crystal  symmetry  case  method  remark  result
SrSbAsO6  P312  (0001) surface, from the bulk band edges  ML-r²SCAN  -  VBM depth below vacuum 4.77 eV
BaRuSbO6  P312  -  ML-HSE06  -  predicted E_gap 2.68 eV
Al2O3–Rh3Au interface, with 7 O/nm² at the interface  -  -  ML-r²SCAN  a learned potential made the glass  unrelaxed work of adhesion 1.59 J/m2
C12H8Ag2N4  Cmme  -  ML-HSE06  -  predicted E_gap 3.10 eV
monoclinic C10H12MnI2O6  C2/c  -  ML-r²SCAN+rVV10  -  CBM effective mass 7.9 m_0
monoclinic Sn4NbHf  P2/m  -  ML-r²SCAN  -  E_form -0.14 eV/atom
orthorhombic Sn2RhMg  Cmcm  neutral V(Sn) center, Sn-rich  ML-r²SCAN  -  formation energy E_f 1.12 eV
rhombohedral ordered MgBr0.5Cl1.5  R-3m  Cr(Mg) center  ML-HSE06  further charges may be stable  transition level ε(+1/0) measured from the VBM 1.82 eV
V3Ge on GaN(10-10)  -  -  ML-r²SCAN with HSE06 band edges  this method failed a lab check  n-type barrier height 0.77 eV
monoclinic Sr4LaGeN5  P2_1/c  -  ML-r²SCAN  -  hole mass 2.99 m_0
triclinic Au2Cu7Ga2  P-1  -  ML-r²SCAN  -  E_form -0.04 eV/atom
R-3m RbSmO2(0001) on R-3 CaSnO3(01-12)  -  -  ML-r²SCAN+rVV10 with HSE06 band edges  4f levels left out  valence band offset ΔE_v (positive if lower in CaSnO3) 3.65 eV
ZrO2–largely disordered NbPt interface  -  -  ML-r²SCAN  a learned potential made the glass; this method failed a lab check  gate electrode EWF 4.04 eV
hexagonal Zr2Cs3I9  P6_3/mmc  -  ML-r²SCAN+rVV10  -  CBM effective mass 2.8 m_0
delafossite PtCoO2(01-12) contact on cubic CaF2(111)  -  -  ML-r²SCAN+rVV10 with HSE06 band edges  this method failed a lab check  n-type barrier height 4.12 eV
tetragonal ZnAg2GeS4  I-4  O(S) center, in the growth that favours it most  ML-r²SCAN with HSE06 band edges  further charges may be stable  formation energy (E_F = E_g/2) 0.69 eV
cubic Au3Lu3As4  I-43d  -  ML-r²SCAN  -  average LTC at room temperature excluding isotope scattering, from r2SCAN Boltzmann transport calculations 0.88 W/(m K)
orthorhombic AlInCa2O5  Cmc2_1  -  ML-r²SCAN  -  hole mass 3.6 m_0
orthorhombic Sr2Sb2S5  Ima2  -  ML-r²SCAN+rVV10  -  E_form -1.24 eV/atom
amorphous Te0.65Si0.32Se0.03  -  -  ML-r²SCAN+rVV10  a learned potential made the glass  energy of formation 0.01 eV/atom
rhombohedral ScSb3Te6  R-3m  Te(i) center, in the growth that favours it most  ML-r²SCAN+rVV10 with HSE06 band edges  further charges may be stable  formation energy (E_F = E_g/2) 1.89 eV
triclinic Ga7InSe11  P1  -  ML-r²SCAN+rVV10  -  CBM effective mass 0.56 m_0
tetragonal ZrMgBa2Ge4Te13  I-4  interchange of one Mg atom and one Zr atom, charge: 0  ML-r²SCAN+rVV10  -  formation energy of a pair of neighbouring anti-site defects 0.69 eV
LiAgSe  R-3m  -  ML-r²SCAN+D4  -  shear modulus G 18.8 GPa
trigonal WSrON2  P3_1  -  ML-r²SCAN+U  without LO-TO splitting  highest Γ-point phonon frequency 1047 1/cm
tetragonal B2O2S  I4/mmm  -  an ML model of an optimally tuned hybrid with spin-orbit coupling  -  predicted E_gap 5.87 eV
BeZn2Si3As6  P3  -  ML-r²SCANh  without LO-TO splitting  highest Γ-point phonon frequency 501 1/cm
Pnma CaSc2O4(100) on R-3m CuAlO2(01-12)  -  -  ML-r²SCAN+rVV10 with HSE06 band edges  -  valence band offset ΔE_v (positive if lower in CuAlO2) -1.03 eV
monolayer SnO on Cu3Au(111)  -  -  ML-r²SCAN+rVV10 with HSE06 band edges  this method failed a lab check  n-type barrier height 1.48 eV
orthorhombic V3Te7F  Pmmn  -  ML-HSE06  -  predicted E_gap 0.00 eV
LiPdIn4  I4/mcm  -  ML-r²SCAN  -  shear modulus G 23.6 GPa
tetragonal Pb3Sr2Se8  P-4  -  ML-r²SCAN  -  CBM effective mass 0.33 m_0